Estimated by a model fitted to DFT

Compound & Symmetry & Case & Functional & Energy released by the reaction Cd_Sn(-2) + In_Sn(-1) → Cd_Sn–In_Sn(-3) [eV] \\
\hline
rutile SnO2 & P42/mnm & nearest-neighbor pair of In at a Sn site and Cd at a Sn site & ML-predicted HSE06 & -0.8 \\